A fitted model's guesses for known or invented materials (not calculations).

We ran ML-hybrid DFT (HSE06) on MgZn6O7 (R3) and found that its calculated density is 5.27 g/cm³.

When rhombohedral O6Ra3RhSc (R-3c) is calculated with ML-DFT (r2SCAN), the calculated density is 8.41 g/cm³.

When Li2Pt5Si5O16 (P1) is calculated with ML-r2SCAN+U, the calculated density is 6.38 g/cm³.

We ran ML-DFT (r2SCAN) on tetragonal CuPdZr (I4mm) and found that its calculated density is 8.93 g/cm³.

We ran ML-DFT (r2SCAN) on monoclinic CoMg3Pd5PtW6 (C2) and found that its calculated density is 13.2 g/cm³.

We ran ML-DFT (r2SCAN) on tetragonal MoNi6Sc (P4/mmm) and found that its calculated density is 8.57 g/cm³.

We ran ML-DFT (r2SCAN) on monoclinic Co14Ir23MoRh14 (C2/m) and found that its calculated density is 16.2 g/cm³.

We ran ML-r2SCAN+U on monoclinic BiCoCuO4 (Pm) and found that its calculated density is 7.52 g/cm³.

We ran ML-DFT (r2SCAN) on Hf3GaB2Se3 (P4/nmm) and found that its calculated density is 9.3 g/cm³.

When triclinic Gd2O8PV (P-1) is calculated with ML-PBE0, the calculated density is 5.76 g/cm³.

We ran ML-DFT (r2SCAN) on hexagonal Ba3Pt3Zr2 (P-62m) and found that its calculated density is 8.29 g/cm³.

We ran ML-DFT (r2SCAN) on Co2Rh2Ir3 (C2/m) and found that its calculated density is 16.1 g/cm³.

When orthorhombic Ag4As4Ca3 (Pmmm) is calculated with ML-DFT (r2SCAN), the calculated density is 5.97 g/cm³.

When cubic F3HTl4 (Pm-3m) is calculated with ML-r2SCAN+rVV10, the calculated density is 8.94 g/cm³.

We ran ML-DFT (r2SCAN) on PbSnF4 (P4/nmm) and found that its calculated density is 6.71 g/cm³.

When orthorhombic RhSc3Zn (Cmcm) is calculated with ML-DFT (r2SCAN), the calculated density is 5.27 g/cm³.